Machine-learning estimates for possibly hypothetical materials.

ML-DFT-r2SCAN run on magnesium beryllium zinc oxide Mg8Be7ZnO16 (No. 44) finished: bulk elastic modulus = 169 GPa
ML-DFT-r2SCAN run on strontium gold zinc germanide Sr2Au3ZnGe4 (No. 115) finished: bulk elastic modulus = 78 GPa
ML-DFT-r2SCAN run on Ba2PtAu3Ga4 intermetallic (No. 115) finished: bulk elastic modulus = 73 GPa
ML-r²SCAN+rVV10 run on mercury lead antimonide HgPb2Sb2 (No. 166) finished: bulk elastic modulus = 39 GPa
ML-DFT-PBEsol run on zinc lead bismuth antimonide ZnPbBiSb (No. 160) finished: bulk elastic modulus = 40 GPa
ML-DFT-r2SCAN run on Y2AuSn intermetallic (No. 38) finished: bulk elastic modulus = 79 GPa
ML-DFT-r2SCAN run on Y2Ga9PdRu2 intermetallic (No. 123) finished: bulk elastic modulus = 110 GPa
ML-DFT-r2SCAN run on LaPd intermetallic (No. 221) finished: bulk elastic modulus = 76 GPa